Output of a DFT surrogate for possibly hypothetical materials

Task: estimate the ML-r2SCAN result for Mg9Sb2PN3 (space group P4/mmm).
Answer: ion-clamped dielectric constant (r²SCAN) 9.5